# ML estimates for known or invented materials

Formula; Symmetry; Case; Functional; Remark; Result
a-Ti0.8Al0.2O1.38N0.35/GaN heterojunction; -; -; ML-r²SCAN with hybrid band edges; "a learned potential made the glass; this method failed a lab check"; electron barrier 0.40 eV
Ni8O9; R-3c; -; ML-r²SCAN+U; -; shear modulus 94 GPa
HgGa2SiP4; I-42m, no. 121; (102) face; ML-r2SCAN; -; ionization energy 5.58 eV
KNaClF; I4/mcm, no. 140; -; ML-r²SCAN+rVV10; -; mean electron mass 0.48 m_e
CaNb2O4; Pbcn, no. 60; -; ML-r2SCAN; -; bulk modulus 156 GPa
In(101) contact to single-layer MoSe2; -; -; ML-r²SCAN+rVV10; -; unrelaxed work of separation 0.44 J/m²
Na2CdPd2F9; C2/c; -; ML-HSE06; -; electronic permittivity 2.75
cubic Ge(100)/trigonal Ge3N4(10-10); -; -; ML-r²SCAN+rVV10; this method failed a lab check; work of separation 2.15 J/m²
CuZr2Be15; R-3m, no. 166; (0001) face; ML-r2SCAN; -; surface energy 2.50 J/m2
a-ZrO2–NiPd interface, with 7 interfacial O atoms per nm²; -; -; ML-r2SCAN; a learned potential made the glass; unrelaxed work of separation 2.39 J/m²
Y2Hf3Sc2S12; C2/m; (100) surface, from the bulk band edges; ML-r²SCAN+rVV10; -; ionization energy 6.02 eV
P-4m2 Ga2AsP(100) [zincblende (110)] on Pbam PbZrO3(001); -; -; ML-r²SCAN+rVV10 with HSE06 band edges; -; valence offset (film less substrate) 2.08 eV
V2Cr3BiP8; R-3m; -; ML-r2SCAN; -; bulk modulus 105 GPa
C10H8CoN14; P21/m; -; ML-r²SCAN+rVV10; -; shear modulus 8.1 GPa
CdBeTe2; I-42d, no. 122; substitutional Li impurity at the Be site (LiBe), under the most favorable growth conditions for the defect; ML-r²SCAN+rVV10 with HSE06 band edges; further charges may be stable; formation energy with Fermi level in mid gap -0.26 eV
a-Al2O3–crystalline Au3Ca interface; -; -; ML-r2SCAN; "a learned potential made the glass; this method failed a lab check"; effective work function 4.08 eV
a-ZnO-In2O3-Ga2O3-SiO2 (17.1 mol% In2O3, 14.5 mol% Ga2O3 and 10.5 mol% SiO2, balance ZnO); -; -; ML-r²SCAN+rVV10; a learned potential made the glass; density 5.59 g/cm³
CsMgH3; P63/mmc; Al on Mg's site; ML-DD-RSH-CAM; further charges may be stable; transition level above valence band (0/-1) 4.79 eV
melt-quenched amorphous HfSrOxNy (Hf:Sr = 88:12, O:N = 71:29); -; -; ML-r²SCAN+rVV10; a learned potential made the glass; formation energy -3.09 eV/atom
WCr11Si24; F222, no. 22; -; ML-HSE06; -; electronic permittivity 24.1
LaTe3 (lanthanum tritelluride); P4/mmm, no. 123; (112) face; ML-RPBE; -; adsorption energy of H by RPBE 0.44 eV
Y3HfGa12; P4/mmm, no. 123; -; ML-r²SCAN, quasi-harmonic to first order; -; mean linear thermal expansion at 300 K by r2SCAN 16.8 10⁻⁶/K
amorphous La2Ca2O5 on 4H-SiC; -; -; ML-r²SCAN with hybrid band edges; "a learned potential made the glass; this method failed a lab check"; electron barrier -0.32 eV
Nb4MoN3; I4mm, no. 107; -; ML-r2SCAN; -; estimated band gap 0.00 eV